Task: estimate the ML-r²SCAN result for orthorhombic Ag6Cd8Cs3I21 (space group Cmc21).
Answer: electronic part of the relative permittivity (ε_el) 4.50

Q: What does ML-r²SCAN give for rhombohedral BaSn4P6O24 (space group R-3)?
A: The electronic part of the relative permittivity (ε_el) is 2.78.

Q: What does ML-r²SCAN give for monoclinic Co6C13O12S2 (space group Cc)?
A: The high-frequency dielectric constant ε_∞ (r2SCAN) is 3.27.

Task: estimate the ML-r²SCAN result for K7Ga7Si2Te3S14 (space group I4/mcm).
Answer: high-frequency dielectric constant ε_∞ (r2SCAN) 4.44

Q: What does ML-HSE give for CaY4O10 (space group Pmm2)?
A: The electronic part of the relative permittivity (ε_el) is 3.47.

Q: What does ML-HSE give for Zn4Ga2O7 (space group P63/mmc)?
A: The electronic part of the relative permittivity (ε_el) is 3.62.

Q: What does ML-HSE give for cubic Mo2HfO8 (space group P213)?
A: The electronic part of the relative permittivity (ε_el) is 3.35.

Q: What does ML-HSE06, on the structure from r²SCAN+U give for orthorhombic MnCu2Ge2O8 (space group Pmn21)?
A: The electronic part of the relative permittivity (ε_el) is 4.35.

Task: estimate the ML-r²SCAN and r²SCAN+rVV10 result for ZnIn2GeN4 (space group Pmn21).
Answer: electronic part of the relative permittivity (ε_el) 6.55

Q: What does ML-r²SCAN give for triclinic Cu3CrSi8P12 (space group P1)?
A: The high-frequency dielectric constant ε_∞ (r2SCAN) is 16.2.

Q: What does ML-r²SCAN and r²SCAN+rVV10 give for tetragonal Al2SbAs (space group I-42d)?
A: The electronic part of the relative permittivity (ε_el) is 9.3.

Task: estimate the ML-r²SCAN result for monoclinic MgPSeS2 (space group C2/m).
Answer: high-frequency dielectric constant ε_∞ (r2SCAN) 5.03

Q: What does ML-HSE06, on the structure from r²SCAN+U give for CaYFeSbO6 (space group P1)?
A: The electronic part of the relative permittivity (ε_el) is 3.88.

Task: estimate the ML-HSE result for monoclinic Mo3MgF20 (space group C2/m).
Answer: electronic part of the relative permittivity (ε_el) 2.20

Q: What does ML-r²SCAN give for tetragonal NbRb3O4 (space group I-42m)?
A: The high-frequency dielectric constant ε_∞ (r2SCAN) is 2.54.

Task: estimate the ML-HSE result for rhombohedral SnIn2SrO6 (space group R3).
Answer: electronic part of the relative permittivity (ε_el) 3.83

Q: What does ML-r²SCAN give for monoclinic Lu2BaO4 (space group Pm)?
A: The high-frequency dielectric constant ε_∞ (r2SCAN) is 4.08.

Task: estimate the ML-r²SCAN result for trigonal Nb2CaO6 (space group P-31m).
Answer: electronic part of the relative permittivity (ε_el) 4.31

Q: What does ML-r²SCAN give for rhombohedral Ga2NaCsI8 (space group R-3)?
A: The high-frequency dielectric constant ε_∞ (r2SCAN) is 3.60.

Task: estimate the ML-HSE result for rhombohedral DyNaTe2 (space group R-3m).
Answer: electronic part of the relative permittivity (ε_el) 6.45

Q: What does ML-r²SCAN give for rhombohedral Hf2NiBa2O7 (space group R3m)?
A: The electronic part of the relative permittivity (ε_el) is 4.52.

Task: estimate the ML-HSEsol result for orthorhombic SnSr2O4 (space group Pnma).
Answer: electronic part of the relative permittivity (ε_el) 3.06

Task: estimate the ML-HSE result for monoclinic Nb11Ti2B11O48 (space group C2).
Answer: electronic part of the relative permittivity (ε_el) 4.51

Q: What does ML-HSE give for tetragonal ZrGaSbO6 (space group P42nm)?
A: The electronic part of the relative permittivity (ε_el) is 4.05.